Machine-learning estimates, not calculations

We ran ML-predicted r2SCAN+rVV10 on Fm-3m InTe(110) on R-3m RbSmO2(0001) (remark: this method failed a lab check: work of separation) and found that its work of separation is 0.38 J/m².
We ran ML-predicted r2SCAN+rVV10 on monoclinic HfTe₃(001) covered by hexagonal Ni₃N(0001) and found that its work of separation is 1.86 J/m².
We ran ML-predicted r2SCAN+rVV10 on P63/mmc Os(10-10) on Pnma CoB(001) and found that its work of separation is 5.14 J/m².
We ran ML-predicted r2SCAN+rVV10 on orthorhombic Al₂TiO₅(010) covered by tetragonal Ta₅Si₃(110) (remark: this method failed a lab check: work of separation) and found that its work of separation is 1.79 J/m².